ML estimates for possibly hypothetical materials (not calculations)

Compound & Method & Remark & Work of separation [J/m²] \\
\hline
two-layer MnBi$_2$Se$_4$ & ML-r2SCAN+rVV10 & this method failed a lab check & 0.296 \\
two-layer TaGe$_2$Te$_3$ & ML-r2SCAN+rVV10 & this method failed a lab check & 0.346 \\
two-layer NbSe$_2$I$_2$ & ML-r2SCAN+rVV10 & this method failed a lab check & 0.232 \\
two-layer LaBr(OH)$_2$ (bulk space group 62) & ML-r2SCAN+rVV10 & this method failed a lab check & 0.628 \\
two-layer HfH$_3$ & ML-r2SCAN+rVV10 & this method failed a lab check & 0.433 \\
two-layer CrAsS$_3$ & ML-r2SCAN+rVV10 & this method failed a lab check & 0.292 \\
bilayer SiAs & ML-r2SCAN+rVV10 & this method failed a lab check & 0.257 \\
bilayer CoTe2 & ML-r2SCAN+rVV10 & this method failed a lab check & 0.786 \\
two-layer CrAsS$_4$ & ML-r2SCAN+rVV10 & this method failed a lab check & 0.263 \\
two-layer Bi$_2$Te$_3$ & ML-r2SCAN+rVV10 & this method failed a lab check & 0.301 \\
two-layer CuS$_2$Br & ML-r2SCAN+rVV10 & this method failed a lab check & 0.271 \\
two-layer CuC$_2$Te$_2$O$_6$F$_6$ & ML-r2SCAN+rVV10 & this method failed a lab check & 0.282 \\
two-layer VO$_3$ & ML-r2SCAN+rVV10 & this method failed a lab check & 0.375 \\
bilayer NiAsS3 & ML-r2SCAN+rVV10 & this method failed a lab check & 0.296 \\
bilayer Sr2CoO2Br2 & ML-r2SCAN+rVV10 & this method failed a lab check & 0.334 \\